* Sb3AsSe6 [P21/m], (10-1) surface, from the bulk band edges: ML-r²SCAN+rVV10 valence band maximum below the vacuum level 4.85 eV
* Al2Er2Ba2Rb2Te9 [R-3m], (10-14) slab, from the bulk band edges: ML-HSE (remark: 4f levels left out) valence band maximum below the vacuum level 4.86 eV